{"compound": "tetragonal Mg3Al2In45Cu10", "space_group": "P4/mmm", "method": "ML-r2SCAN", "electronic DOS g(EF) [per eV per atom]": 0.38}
{"compound": "tetragonal TiNbPt2", "space_group": "I4/mmm", "method": "ML-r2SCAN", "electronic DOS g(EF) [per eV per atom]": 0.7}
{"compound": "monoclinic Ta5Ge", "space_group": "Pm", "method": "ML-r2SCAN", "electronic DOS g(EF) [per eV per atom]": 0.7}
{"compound": "orthorhombic Pt3VO6", "space_group": "Cmmm", "method": "ML-r2SCAN", "electronic DOS g(EF) [per eV per atom]": 0.20}
{"compound": "Nb4Ni3Ge7", "space_group": "Cccm", "method": "ML-PBEsol", "electronic DOS g(EF) [per eV per atom]": 0.47}
{"compound": "orthorhombic La2NiGaSn5", "space_group": "Amm2", "method": "ML-r2SCAN", "electronic DOS g(EF) [per eV per atom]": 0.38}
{"compound": "tetragonal MoGe3P5", "space_group": "P4/nmm", "method": "ML-r²SCAN+D4", "electronic DOS g(EF) [per eV per atom]": 0.19}
{"compound": "monoclinic K2Sb6Pd5Rh5", "space_group": "P2/m", "method": "ML-r2SCAN", "electronic DOS g(EF) [per eV per atom]": 0.40}